Estimates from a network trained on simulations for materials that may not exist (not calculations).

With ML-r²SCAN, we obtain for La2ScCa (Imm2) a ħω_p,min of 1.96 eV. With ML-r²SCAN, we obtain for Y2WMg (#65) a ħω_p,min of 2.74 eV. With ML-r²SCAN, we obtain for Ta6Ti (#166) a ħω_p,min of 5.27 eV. With ML-r²SCAN, we obtain for Ti2PdAl3 (#194) a ħω_p,min of 2.41 eV.